However they are worded, all statements below give machine-learned estimates of the named method's results, not calculations or measurements. Some random noise has been added.

Turning to the Ta interstitial and Cd occupying one Ge site on neighbouring sites in SiGe (remark: all defects neutral), the ML-HSE06 defect-pair binding energy amounts to 1.9 eV.
Method: ML-r2SCAN; property: interfacial dopant segregation energy; structure: a single Ta interstitial at the plane of contact between Pt2Si and Si(111) (remark: an idealized interface); value: -2.3 eV.
Note that the ML-r2SCAN segregation energy per atom (most stable interface position minus a position inside the semiconductor) for the Nb3Ir/Si(111) heterointerface hosting one Ta atom in an interstitial position (remark: an idealized interface) is -2.7 eV.
The ML-r2SCAN+rVV10 result for the relaxed work of adhesion of the Ni(111)/TaN(001) (rock salt structure) junction incorporating Mg at a dose of 3.1e14 cm^-2 (remark: this method has passed no lab check, and failed one on pairs that react) is about 2.29 J/m².
The ML-HSE06 data give the defect-defect binding energy for the Co_Ce substitutional defect and substitutional Be on the Ce site in adjacent positions in the CeO2 lattice (remark: all defects neutral) as 0.3 eV.
Modelling the Cu interstitial located at the Si(111)/Ni3Sb boundary (remark: an idealized interface) with ML-r2SCAN, one finds that the solute segregation energy (energy with the dopant at its preferred interface site less that with it in the semiconductor) is -1.6 eV.
Within ML-HSE06, the neutral-pair binding energy (positive when the pair is more stable than its separate neutral parts) for As on a host lattice site and Mg at a site normally held by Ge on neighbouring sites in Ge (Fd-3m) comes to 1.6 eV.
Evaluating the defect-defect binding energy for the 1NN complex of the Hf_i defect with the Pt_i defect in Cu2O (Pn-3m) (remark: all defects neutral) with ML-HSE06 gives 2.1 eV.
The ML-r2SCAN+rVV10 relaxed separation work for the interface between Rh(001) and ZrO2(100) (polar orthorhombic hafnia structure) containing O at 4.9 atoms per nm² (remark: this method failed a lab check: a work of adhesion's change between two substrates) is about 2.0 J/m².
This section concerns a defect pair in Y2O3 with an interstitial W atom next to one Au atom in an interstitial position, whose association energy (energy released on pairing, with all species neutral) in ML-HSE06 is 3.8 eV.
For ZrO2(-111) (baddeleyite structure) covered first with Cl at a dose of 2.3e14 cm^-2 and then with Pd(111) (remark: this method failed a lab check: a work of adhesion's change between two substrates), the interfacial work of separation expected from ML-r2SCAN+rVV10 is 0.7 J/m2.
We consider CuZn(110) on Ni2Si(210) (Co2Si structure) with an amount of N equivalent to 0.45 ML trapped beneath the film (remark: this method has passed no lab check, and failed one on pairs that react), for which the ML-r2SCAN+rVV10 work of separation (relaxed, with the impurity staying on whichever surface gives the lower energy) is 2.5 J/m2.
What does ML-HSE06 give for the pairing energy (isolated neutral defects minus neutral pair, positive if bound) of a complex of Cd substituting for Al and the N interstitial at nearest-neighbour separation in rhombohedral LaAlO3? 0.4 eV.
When the nearest-neighbour configuration of the Ge vacancy and one Sc atom in place of a host Ge atom in SiGe is treated with ML-HSE06, the binding energy (neutral pair relative to its separate neutral parts, positive if bound) is 3.0 eV.
Question: For N substituting for Ge in the interfacial region of ScSi/Ge(001) (remark: an idealized interface), what is the segregation energy (energy change on moving the dopant from inside the semiconductor to its most stable interface site) in ML-r2SCAN? Answer: about -3.7 eV.
The ML-HSE06 functional places the binding energy (drop in energy from two distant neutral defects to one neutral pair) for substitutional F on the O site and the Ti vacancy on neighbouring sites in anatase TiO2 at 3.9 eV.
The short answer is that the ML-r2SCAN bulk-to-interface segregation energy for P on a host lattice site where Ru (hcp) meets Si(110) (remark: an idealized interface) is about -0.7 eV.
Applied to the Pt interstitial adjacent to substitutional Ag on the Ga site in GaP (remark: all defects neutral), ML-HSE06 gives the pair binding energy as about 2.35 eV.
